At the ML-HSE06+D3 level, Sc₂GeTe₄ (P2/m) shows an estimated electronic band gap of 0.9 eV. At the ML-HSE06 hybrid DFT level, MgGa10O16 (R3m) shows an estimated electronic band gap of 4.2 eV. According to ML-HSE06 hybrid DFT, Pt2CoFeO6 (Cmmm) has an estimated electronic band gap of 1.8 eV. According to ML-HSE06 hybrid DFT, GeZr₂Mo₂S₈ (Cc) has an estimated electronic band gap of 1.2 eV. At the ML-DD-RSH-CAM with spin-orbit coupling level, NaTl₂Sr(BO₃)₃ (R3) shows an estimated electronic band gap of 4.1 eV. At the ML-HSE06 hybrid DFT level, Hg₁₂H₂₄CdN₁₀O₁₀ (P1̄) shows an estimated electronic band gap of 2.6 eV. According to ML-HSE06 hybrid DFT, Cs8Cu16RhSb7Se32 (P1) has an estimated electronic band gap of 1.1 eV. At the ML-HSE06 hybrid DFT level, Pd₂In₂O₇ (C2/m) shows an estimated electronic band gap of 2.6 eV. According to ML-HSE06 hybrid DFT, Nb₁₂Ni₄Sn₃MoPd₂ (Fmmm) has an estimated electronic band gap of 0.0 eV. According to ML-HSE06 hybrid DFT, Ba₆Sr₆Ru₃WS₁₄O₁₄ (P1̄) has an estimated electronic band gap of 2.2 eV. At the ML-HSE06 hybrid DFT level, Rb₁₂Np₂H₃Br₄Cl₃ (P2₁) shows an estimated electronic band gap of 1.6 eV. According to ML-HSE06 hybrid DFT, BiAsTe₃ (Fdd2) has an estimated electronic band gap of 0.7 eV. According to ML-HSE06 hybrid DFT, Sr2Ni5As4 (I41/amd) has an estimated electronic band gap of 0.0 eV. According to ML-HSE06 hybrid DFT, Y₂Nb₂O₅Se₂ (I4/mmm) has an estimated electronic band gap of 0.0 eV. According to ML-HSE06 hybrid DFT, Li2SbZrSe4 (P2/m) has an estimated electronic band gap of 0.0 eV. According to ML-HSE06 hybrid DFT, US₄Fe (P1̄) has an estimated electronic band gap of 1.2 eV. At the ML-HSE06 hybrid DFT level, C₁₇H₁₆N₂ (P1̄) shows an estimated electronic band gap of 3.4 eV. At the ML-HSE06 hybrid DFT level, VAsO₂ (P2/c) shows an estimated electronic band gap of 0.0 eV. According to ML-HSE06 hybrid DFT, Ni3MnCr2(NbO4)6 (P1) has an estimated electronic band gap of 2.3 eV. At the ML-HSE06 hybrid DFT level, Ta8Si4Te9S3 (Fm-3m) shows an estimated electronic band gap of 0.1 eV. According to ML-HSE06 hybrid DFT, Na₂SrP₄O₁₂ (P4/nbm) has an estimated electronic band gap of 7.4 eV. At the ML-HSE06 hybrid DFT level, K₃CuMg₂Si₂O₈ (Pca2₁) shows an estimated electronic band gap of 3.7 eV. At the ML-HSE06 hybrid DFT level, Bi₃O₃(O₂)₂ (Cm) shows an estimated electronic band gap of 0.9 eV. According to ML-HSE06 hybrid DFT, B(OH)₂F (Pmmn) has an estimated electronic band gap of 8.8 eV. At the ML-G0W0 with spin-orbit coupling level, InGeS₃ (P3̄1m) shows an estimated electronic band gap of 2.2 eV. According to ML-evGW0, KGdP₄O₁₂ (C2/c) has an estimated electronic band gap of 9.8 eV. At the ML-HSEsol level, K2B12F12 (C2/c) shows an estimated electronic band gap of 4.0 eV. At the ML-HSE06 hybrid DFT level, TiCaF₆ (Pna2₁) shows an estimated electronic band gap of 7.1 eV. At the ML-HSE06 hybrid DFT level, C₁₆H₁₁BrN₂OS₂ (P1̄) shows an estimated electronic band gap of 3.1 eV. According to ML-HSE06 hybrid DFT, Ge(SeO₄)₂ (C2/c) has an estimated electronic band gap of 4.8 eV. According to ML-HSE06 hybrid DFT, PuBr3-type NdBr₃ (remark: 4f levels left out) has an estimated electronic band gap of 3.7 eV. According to ML-HSE06 hybrid DFT, (N2Se2S)(CF3SO3) (P21/c) has an estimated electronic band gap of 2.2 eV.